ML-r2SCAN with HSE06 band edges predicts that a TiSi2/AlGaN2(0001) stack (remark: this method failed a lab check) has an n-type SBH of 1.37 eV. ML-DFT (r2SCAN) predicts that Au3Zn on 3C-SiC(001) has an interfacial energy of 1.10 J/m^2.